Approximate values: calculated results with some random noise added.

For reference, the approximate DFT-HSE06 metastable double acceptor level (-/2-) above E_v for Sr on Hf's site in monoclinic HfO2 (P21/c) is about 0.83 eV.
If you need the metastable double donor level (2+/+) above E_v for a substitutional La impurity at the Hf site adjacent to a substitutional N impurity at the O site in hafnon (HfSiO₄) (remark: La_Hf–N_O(+1) has rearranged away from the named sites; the host may rearrange around La_Hf–N_O(+1)), approximate DFT-r2SCAN gives 0.11 eV.
In this work, the metastable donor level (+/0) above E_v for a substitutional Cu impurity at the Ga site adjacent to antisite Ga on the As sublattice in zinc-blende GaAs (remark: Cu_Ga–Ga_As can rearrange into a lower defect) at the approximate DFT-r2SCAN level is about 0.3 eV.
As for a substitutional Mg impurity at the Ga site adjacent to a P vacancy in zinc-blende GaP, the metastable donor level (+/0) above E_v with approximate DFT-HSE06 comes out at -0.23 eV.
With the approximate DFT-r2SCAN functional, the metastable acceptor level (0/-) above E_v for a substitutional Na impurity at the Mg site adjacent to a H interstitial in MgO (Fm3̄m) works out to about 5.3 eV.
In the case of a substitutional Al impurity at the Si site adjacent to a substitutional C impurity at the O site in quartz (SiO₂) (P3₂21), the metastable double donor level (2+/+) above E_v from approximate DFT-r2SCAN is 0.48 eV.
The approximate DFT-HSE06 data give the metastable double donor level (2+/+) above E_v for a substitutional N impurity at the O site adjacent to a H interstitial in m-HfO₂ as about 2.42 eV.
The approximate DFT-HSE06 functional places the metastable transition level (4+/3+) above E_v for an oxygen divacancy in beta-Ga₂O₃ (remark: v_O–v_O(+4) has rearranged away from the named sites) at about 2.75 eV.
If approximate DFT-HSE06 is used for Mg on Zr's site next to interstitial H in monoclinic ZrO2 (P21/c) (remark: the host may rearrange around Mg_Zr–H_i(+1)), the resulting metastable donor level (+/0) above E_v is about 1.78 eV.
Property: metastable transition level (3-/4-) above E_v; system: a substitutional O impurity at the N site adjacent to a substitutional P impurity at the Si site in β-Si₃N₄ (remark: some electrons of O_N–P_Si(-4) may be the host's own; O_N–P_Si(-4) may not be converged); approximate DFT-r2SCAN value: about 4.0 eV.
Based on approximate DFT-HSE06, the metastable double acceptor level (-/2-) above E_v for interstitial H next to interstitial H in HfO2 (Pca21) is estimated at 1.59 eV.
In the case of a substitutional N impurity at the O site in rhombohedral AlLaO₃, the metastable double donor level (2+/+) above E_v from approximate DFT-r2SCAN is about 0.25 eV.
Property: metastable transition level (3-/4-) above E_v; system: Hf on Si's site next to P on Si's site in β-Si3N4 (P63/m); approximate DFT-HSE06 value: 5.50 eV.
Evaluating the metastable acceptor level (0/-) above E_v for Ba on Hf's site next to S on O's site in monoclinic HfO2 (P21/c) with approximate DFT-HSE06 gives about 3.27 eV.
Within the approximate DFT-HSE06 approximation, the metastable transition level (3-/4-) above E_v for a substitutional Mg impurity at the Hf site adjacent to a substitutional Ta impurity at the Hf site in ZrHfO₄ (Pc, chemically ordered alloy) takes the value 5.29 eV.
[approximate DFT-HSE06] The metastable donor level (+/0) above E_v for Ga on Ti's site next to Mg on Ti's site in rutile TiO2 (P42/mnm) (remark: sensitive to the host's soft mode; Ga_Ti–Mg_Ti(0) may not be converged) is about 0.63 eV.
